These calculated values have been blurred a little, so none is exact.

The table lists the approximate r²SCAN interface segregation energy with respect to a bulk-like site in InP for interstitial F at the In0.5Al0.5As/InP(001) interface (0.72×10¹⁴ atoms/cm²) as about -0.4 eV.
Density functional theory with approximate HSE06 puts the interface segregation energy with respect to a bulk-like site in Si0.5Ge0.5 for S in place of Ge or Si at the interface of Si0.5Ge0.5 on Si(001) (1.69×10¹⁴ per cm²) (remark: the alloy is an ordered stand-in) at 0.0 eV.
The short answer is that the approximate r²SCAN interface segregation energy with respect to a bulk-like site in In0.5Ga0.5As for Fe in place of Ga or In at the interface of In0.5Ga0.5As on InP(001) (1.43×10¹⁴ per cm²) is -0.08 eV.
Entry for Cd substituting for Al or Ga at the AlAs/GaAs(001) interface (1.56×10¹⁴ atoms/cm²): approximate r²SCAN interface segregation energy with respect to a bulk-like site in GaAs = 0.0 eV.
We report the approximate r²SCAN interface segregation energy with respect to a bulk-like site in Al0.25Ga0.75As for interstitial H at the Al0.25Ga0.75As/GaAs(001) interface (1.56×10¹⁴ atoms/cm²) as about 0.06 eV.
Using approximate r²SCAN, we find that the interface segregation energy with respect to a bulk-like site in InP for Al substituting for Ga or In at the In0.5Ga0.5As/InP(001) interface (0.72×10¹⁴ atoms/cm²) is 0.06 eV.
In approximate r²SCAN, the interface segregation energy with respect to a bulk-like site in InP associated with O substituting for As or P at the In0.5Ga0.5As/InP(001) interface (0.72×10¹⁴ atoms/cm²) is about -0.07 eV.
The table lists the approximate r²SCAN interface segregation energy with respect to a bulk-like site in GaAs for Cd substituting for Ga or In at the In0.25Ga0.75As/GaAs(001) interface (1.56×10¹⁴ atoms/cm²) as -0.3 eV.
Approximate HSE06 interface segregation energy with respect to a bulk-like site in Si0.75Ge0.25 for the Si/Si0.75Ge0.25(001) heterostructure with As replacing an interfacial Ge or Si atom (1.66×10¹⁴ atoms/cm²) (remark: the alloy is an ordered stand-in): -0.02 eV.
Estimated interface segregation energy with respect to a bulk-like site in GaAs for Si substituting for Al or Ga at the Al0.5Ga0.5As/GaAs(001) interface (0.78×10¹⁴ atoms/cm²) (approximate r²SCAN): about 0.1 eV.
The predicted interfacial segregation energy (Si bulk reference) for an interstitial Br atom at the Si0.5Ge0.5-on-Si(111) interface (1.95×10¹⁴ atoms/cm²) (remark: another sort of site lies lower; the alloy is an ordered stand-in), using approximate r²SCAN, is about -0.4 eV.
Based on approximate r²SCAN, the interface segregation energy with respect to a bulk-like site in In0.5Al0.5As for Ge replacing Al, Ga or In at the interface of In0.5Al0.5As grown on (001) In0.5Ga0.5As (0.72×10¹⁴ atoms/cm²) is estimated at -0.18 eV.
